KRb2Bi3F12 in C2; ML-HSE06; estimated electronic band gap 6.1 eV
Sc4Ti12MnGaCu4Ir2 in P-62m; ML-r2SCAN; ΔH_f -0.3 eV/atom
C9H13NO4 in Cc; ML-r2SCAN and HSE06; static dielectric constant 3.8
K3ZnBr5 in I4/mcm; ML-r2SCAN and r2SCAN+rVV10; clamped-ion dielectric permittivity ε(∞) 2.9
LiSr4N3 in P3m1; ML-HSE06; estimated electronic band gap 1.3 eV
a-Hf0.52La0.38Ta0.1O1.86; ML-r2SCAN (remark: a learned potential made the glass); static dielectric constant 22
Hf3As3Te in I-43m; ML-HSE06; estimated electronic band gap 0.0 eV
K2PuBr4Cl2 in C2/m; ML-r2SCAN+U+rVV10; CBM effective mass 18 m0
Sc5HfAu6 in Immm; ML-r2SCAN; estimated electronic band gap 0.0 eV
Ti2OsIn in P4/mmm, (001) surface; ML-r2SCAN; γ_surf 1.4 J m-2
KCuF6 in P2_12_12; ML-r2SCAN and HSE06; static dielectric constant 5.7
Li12B2P3O4(PO4)3 in Ccce; ML-r2SCAN+rVV10; effective mass of a hole (m*_h) 1.0 m0